Properties predicted by machine learning for materials that may not exist (not calculations)

ML-DFT-HSE06 run on Ag3PS4 (space group Pmn21, No. 31), (010) slab, from the bulk band edges finished: ionization energy = 6.2 eV
ML-DFT-r2SCAN run on YTi3Cd3Ni (space group P4/mmm, No. 123), (001) slab finished: work function = 3.2 eV
ML-r2SCAN with HSE06 band edges run on MgCN2 (space group R-3m, No. 166), praseodymium on the magnesium site (Pr_Mg), defect formation energy minimized over growth conditions (remark: further charges may be stable) finished: formation energy with Fermi level in mid gap = 2.0 eV
ML-r2SCAN+rVV10 run on WMn31Sb8As24 (space group R3m, No. 160) finished: shear modulus = 32 GPa
ML-r2SCAN with HSE06 band edges run on Sc2S3 (space group C2/m, No. 12), chromium on the scandium site (Cr_Sc) (remark: further charges may be stable) finished: transition level above valence band (+1/0) = 0.2 eV
ML-r2SCAN+rVV10 run on Rb3SbS4 (space group Cmc21) finished: shear modulus = 8 GPa
ML-DFT-r2SCAN run on Ca5V3Cr4Os2W6 (space group R3m, No. 160), (0001) slab finished: work function = 2.5 eV
ML-r2SCAN+rVV10, averaged at 300 K run on Sb(SO3)F (space group P21/m) finished: mean hole mass = 2.0 mₑ
ML-DFT-r2SCAN run on Tb4PSe3 (space group Cmmm) finished: bulk modulus = 86 GPa
ML-DFT-r2SCAN run on FeSi (space group P213, No. 198), (110) slab finished: adsorption energy of NH3 by r2SCAN = -1.0 eV
ML-DFT-r2SCAN run on Pd7Au2 (space group P-31m, No. 162) finished: bulk modulus = 177 GPa
ML-r2SCAN+U run on ordered Sr2ZnW0.5Mo0.5O6 (space group P4/m, No. 83) finished: predicted band gap = 2.3 eV